Machine-learning estimates, not calculations

formula	method	remark	result
P-3m1 SrZn2As2(10-11) on P-3m1 Nd2O2Se(01-11)	estimated r²SCAN+rVV10	-	work per unit area to separate the interface into two free surfaces 0.83 J/m^2
WC(10$\bar{1}$0) on top of PdCoO$_2$(0001)	estimated r²SCAN+rVV10	-	work per unit area to separate the interface into two free surfaces 5.14 J/m^2
Ta$_2$AlC(0001) on top of HoRh(110)	estimated r²SCAN+rVV10	-	work per unit area to separate the interface into two free surfaces 3.97 J/m^2
ZrTe(10$\bar{1}$1) on top of CrB$_4$(001)	estimated r²SCAN+rVV10	-	work per unit area to separate the interface into two free surfaces 3 J/m^2
TiRe(100) on top of WS$_2$(0001)	estimated r²SCAN+rVV10	this method failed a lab check: work of separation	work per unit area to separate the interface into two free surfaces 1.57 J/m^2
YbHg(100) on top of SiO$_2$(001) [P4$_1$2$_1$2]	estimated r²SCAN+rVV10	this method failed a lab check: work of separation	work per unit area to separate the interface into two free surfaces 2.91 J/m^2
SiTe$_2$(0001) on top of ZnO(0001)A	estimated r²SCAN+rVV10	this method failed a lab check: work of separation	work per unit area to separate the interface into two free surfaces 0.77 J/m^2
Fm-3m Pt(111) on Pm-3m MgAg(111)	estimated r²SCAN+rVV10	-	work per unit area to separate the interface into two free surfaces 3.18 J/m^2
Re(0001) on top of tetragonal MoO$_2$(100)	estimated r²SCAN+rVV10	-	work per unit area to separate the interface into two free surfaces 3.26 J/m^2
BaF$_2$(110) on top of Sr$_2$In$_2$O$_5$(100)	estimated r²SCAN+rVV10	-	work per unit area to separate the interface into two free surfaces 1.43 J/m^2
Ti$_3$AlC(110) on top of NbIr(100)	estimated r²SCAN+rVV10	-	work per unit area to separate the interface into two free surfaces 5.7 J/m^2
SrTl(111) on top of TaB$_2$(0001)	estimated r²SCAN+rVV10	-	work per unit area to separate the interface into two free surfaces 2.47 J/m^2
Pm-3m YbHg(110) on R-3m GaGeTe(0001)	estimated r²SCAN+rVV10	this method failed a lab check: work of separation	work per unit area to separate the interface into two free surfaces 0.93 J/m^2
Cu$_3$NbS$_4$(110) on top of YScO$_3$(100)	estimated r²SCAN+rVV10	-	work per unit area to separate the interface into two free surfaces 1.12 J/m^2
Pm-3m NiAl(110) on F-43m GaAs(111)B	estimated r²SCAN+rVV10	this method failed a lab check: work of separation	work per unit area to separate the interface into two free surfaces 1.46 J/m^2
ZrSi$_2$(010) on top of Ti$_6$Ge$_5$(010)	estimated r²SCAN+rVV10	-	work per unit area to separate the interface into two free surfaces 3.24 J/m^2
Ho$_2$O$_2$Se(0001) on top of CaZrO$_3$(100)	estimated r²SCAN+rVV10	-	work per unit area to separate the interface into two free surfaces 1.5 J/m^2
NiGe(001) on top of CoSi$_2$(110)	estimated r²SCAN+rVV10	-	work per unit area to separate the interface into two free surfaces 2.53 J/m^2
I41/amd In2S3(001) on Fm-3m KF(100)	estimated r²SCAN+rVV10	-	work per unit area to separate the interface into two free surfaces 0.48 J/m^2
LiGa(111) on top of Hf(0001)	estimated r²SCAN+rVV10	-	work per unit area to separate the interface into two free surfaces 2.08 J/m^2
NdCd(110) on top of Y$_6$WO$_{12}$(01$\bar{1}$2)	estimated r²SCAN+rVV10	this method failed a lab check: work of separation	work per unit area to separate the interface into two free surfaces 1.81 J/m^2
P63/mmc Ti(10-10) on Fm-3m Ag(111)	estimated r²SCAN+rVV10	-	work per unit area to separate the interface into two free surfaces 2.95 J/m^2
SiGe(110) on top of CdZnTe$_2$(100) [zincblende (110)]	estimated r²SCAN+rVV10	-	work per unit area to separate the interface into two free surfaces 1.09 J/m^2
ThP(100) on top of SrBi$_2$O$_4$(100)	estimated r²SCAN+rVV10	this method failed a lab check: work of separation	work per unit area to separate the interface into two free surfaces 0.73 J/m^2
BP(100) on top of PbSe(100)	estimated r²SCAN+rVV10	-	work per unit area to separate the interface into two free surfaces 1.94 J/m^2
WSi$_2$(101) on top of In(001)	estimated r²SCAN+rVV10	-	work per unit area to separate the interface into two free surfaces 1.73 J/m^2
P63/mmc NiSb(0001) on P6/mmm YCo5(0001)	estimated r²SCAN+rVV10	-	work per unit area to separate the interface into two free surfaces 3.77 J/m^2
Li$_2$AgSb(110) on top of Ca$_3$SnO(110)	estimated r²SCAN+rVV10	-	work per unit area to separate the interface into two free surfaces 1.1 J/m^2
MoN(10$\bar{1}$1) with an Y(0001) overlayer	estimated r²SCAN+rVV10	this method has passed no lab check, and failed one on pairs that react	reversible work per unit area to separate the interface into two free surfaces 3.55 J/m^2
HfW$_2$(111) on top of Ti(0001)	estimated r²SCAN+rVV10	-	work per unit area to separate the interface into two free surfaces 5.77 J/m^2
Al(100) on top of InGaAs$_2$(001) [zincblende (100)]	estimated r²SCAN+rVV10	this method failed a lab check: work of separation	work per unit area to separate the interface into two free surfaces 1.12 J/m^2
R-3m Pt2Te3(0001) on R-3m CuAlO2(01-12)	estimated r²SCAN+rVV10	this method failed a lab check: work of separation	work per unit area to separate the interface into two free surfaces 0.4 J/m^2